According to an ML model of a learned potential, amorphous Ge–Sb (53 at.% Ge and 47 at.% Sb) has a density ρ of 5.41 g/cm3.
According to ML-r2SCAN+rVV10 with HSE06 band edges, C (0001) (P6_3/mmc) on Y2SiO5 (20-1) (C2/c), coincidence cell 2 (remark: this method failed a lab check) has a Schottky barrier Φn of 3.82 eV.
At the ML-r²SCAN level, RaLiP (space group P4/nmm, tetragonal) shows an average lattice thermal conductivity κL at 300 K without isotope scattering (Boltzmann transport equation, r2SCAN) of 2.15 W/m-K.
At the ML-r²SCAN level, the (12-31) surface of CsLa2RuTe2 (space group P-3m1) shows a surface energy γ of 0.32 J/m².
According to ML-r2SCAN with HSE06 band edges, the oxygen vacancy (V_O) in Sb2O5 (antimony(V) oxide) (space group C2/c, monoclinic) (remark: further charges may be stable) has a (0/+1) donor level above the valence band of 2.38 eV.
At the ML-r2SCAN+rVV10 with HSE06 band edges level, Ce (001) in contact with Al2O3 (0001) (corundum type) shows a Schottky barrier Φn of 3.43 eV.
According to ML-HSE, amorphous Ga–Sb–Se–S (11 at.% Ga, 10 at.% Sb, 63 at.% Se and 16 at.% S) (remark: a learned potential made the glass) has an estimated energy gap excluding band tails of 1.71 eV.
According to ML-r2SCAN+rVV10, the (100) surface of Sr2GaGeAs (space group P21/m) has a surface energy γ of 0.57 J/m².